Surrogate-model predictions

## monoclinic hafnium(IV) oxide, Cu in an interstitial position complexed with F in an interstitial position (Cu_{i}–F_{i})
surrogate HSE results
binding energy for Cu_{i}^+1 + F_{i}^-1 → (Cu_{i}–F_{i})^0 (positive = bound): 0.64 eV

## diamond-cubic elemental silicon, interstitial C (C_{i}) diffusion, q=-2
ML-r²SCAN results
migration barrier: 0.62 eV

## rock-salt magnesium monoxide, vacancy on the O sublattice complexed with Ni in an interstitial position (V_{O}–Ni_{i})
surrogate HSE results
binding energy for V_{O}^+1 + Ni_{i}^+1 → (V_{O}–Ni_{i})^+2 (positive = bound): 0.34 eV

## rutile tin(IV) oxide in #136, C substituting for O complexed with Ga substituting for Sn (C_{O}–Ga_{Sn})
surrogate HSE results
binding energy for neutral defects (positive = bound): 3.69 eV

## beta-gallium sesquioxide, Al substituting for Ga complexed with F in an interstitial position (Al_{Ga}–F_{i})
estimated HSE results
remark: shallow levels aren't counted
ε(+1/0) − E_v: 0.58 eV

## zinc-blende gallium monophosphide, Cl substituting for P complexed with a vacancy on the Ga sublattice (Cl_{P}–V_{Ga})
surrogate HSE results
remark: shallow levels aren't counted
ε(+1/0) − E_v: 0.28 eV

## cubic carbon (C) in #227, substitutional Ge complexed with substitutional I (Ge_{C}–I_{C})
surrogate HSE results
binding energy for Fermi energy at the conduction band edge (positive = bound): -0.34 eV

## hexagonal boron nitride, Lu substituting for B complexed with Ti substituting for B (Lu_{B}–Ti_{B})
surrogate HSE results
binding energy for Fermi energy at the valence band edge (positive = bound): 0.06 eV

## 2H-MoS2 in P63/mmc, Be on Mo's site next to Fe on Mo's site
surrogate HSE results
remark: shallow levels aren't counted
ε(0/-1) − E_v: 0.33 eV

## diamond-cubic germanium, interstitial P (P_{i}) diffusion, q=-1
ML-r²SCAN results
migration barrier: 0.63 eV

## 2H-tungsten(IV) sulfide, O substituting for S complexed with Sn substituting for W (O_{S}–Sn_{W})
surrogate HSE results
remark: shallow levels aren't counted
ε(-1/-2) − E_v: 0.57 eV

## bulk 2H-tungsten(IV) selenide, interstitial Fe (Fe_{i}) diffusion, q=0
surrogate r²SCAN results
migration barrier: 1.1 eV

## zinc-blende cadmium(II) telluride in #216, F substituting for Te complexed with Li substituting for Cd (F_{Te}–Li_{Cd})
estimated HSE results
binding energy for F_{Te}^+1 + Li_{Cd}^-1 → (F_{Te}–Li_{Cd})^0 (positive = bound): 0.73 eV

## corundum (aluminum(III) oxide), Li substituting for Al complexed with Mg substituting for Al (Li_{Al}–Mg_{Al})
surrogate HSE results
binding energy for Li_{Al}^-1 + Mg_{Al}^-1 → (Li_{Al}–Mg_{Al})^-2 (positive = bound): -0.13 eV

## ZrO2 in P42/nmc, Ti migration by the interstitial mechanism, tetragonal, charge +4
surrogate r²SCAN results
migration barrier: 2.43 eV

## ZnTe in F-43m, Au migration by the interstitial mechanism, zinc-blende, charge +1
ML-predicted r²SCAN results
migration barrier: 0.38 eV